Calculated results with some random noise added

* polar orthorhombic HfO2, La replacing a Hf atom paired with a Si atom occupying a Hf site: approximate HSE06 reaction energy gain for La_Hf(-1) + Si_Hf(0) → La_Hf–Si_Hf(-1) 0.76 eV